# Neural-network predictions for possibly hypothetical materials (not simulated directly)

When RuSn on amorphous SiO2 is calculated with ML-r²SCAN (remark: a learned potential made the glass), the unrelaxed work of separation is 0.0 J/m².
We ran ML-r²SCAN on a crystalline Hf3TiN4 gate electrode on HfSiO4 (remark: a learned potential made the glass) and found that its unrelaxed work of separation is 0.9 J/m².
When a crystalline Tc3Pt gate electrode on ZrO2, with 7 O/nm² at the interface is calculated with ML-r²SCAN (remark: a learned potential made the glass), the unrelaxed work of separation is 2.3 J/m².
We ran ML-r²SCAN on a crystalline Ir3Cu gate electrode on ZrO2, with 2 O/nm² at the interface (remark: a learned potential made the glass) and found that its unrelaxed work of separation is 1.8 J/m².